| compound | space group | system | functional | remark | (+/0) CTL above the VBM [eV] |
|---|---|---|---|---|---|
| orthorhombic Ca3VN3 | Cmcm, orthorhombic | S-on-N substitution | ML-r2SCAN with HSE06 band edges | further charges may be stable | 1.09 |